# Predictions of a model fitted to DFT (not first-principles results)

* AlSb0.4375P0.5625–Cd0.5625Zn0.4375S heterointerface, pseudomorphic on GaAs(110): ML-HSE06+SOC (remark: this method failed a lab check) electron barrier from the first layer into the second -0.28 eV
* zinc selenide–Al0.375Ga0.625As0.75P0.25 heterointerface, pseudomorphic on GaAs(001): ML-HSE06+SOC (remark: this method failed a lab check) electron barrier from the first layer into the second 0.28 eV
* Ga0.8125In0.1875As–GaP0.25As0.75 heterointerface, pseudomorphic on GaAs(110): ML-HSE06+SOC (remark: this method failed a lab check) electron barrier from the first layer into the second 0.23 eV
* Ge0.34375Si0.65625–In0.3125Al0.6875As0.6875P0.3125 heterointerface, pseudomorphic on GaAs(001): ML-HSE06+SOC (remark: this method failed a lab check) electron barrier from the first layer into the second 0.47 eV
* Ga0.6875In0.3125As–In0.25Al0.125Ga0.625As heterointerface, pseudomorphic on GaAs(001): ML-HSE06+SOC (remark: this method failed a lab check) electron barrier from the first layer into the second 0.19 eV
* In0.25Al0.3125Ga0.4375As0.6875Sb0.3125/Al0.625Ga0.375As0.375Sb0.625 on In0.5Ga0.5As(001): ML-HSE06+SOC (remark: this method failed a lab check) electron barrier from the first layer into the second 0.46 eV
* Ga0.875Al0.125As–In0.125Ga0.875P0.875Sb0.125 heterointerface, pseudomorphic on MgS0.5Se0.5(110): ML-HSE06+SOC (remark: this method failed a lab check) electron barrier from the first layer into the second 0.20 eV
* AlP0.1875As0.8125–In0.0625Al0.4375Ga0.5As heterointerface, pseudomorphic on Ge(110): ML-HSE06+SOC (remark: this method failed a lab check) electron barrier from the first layer into the second 0.28 eV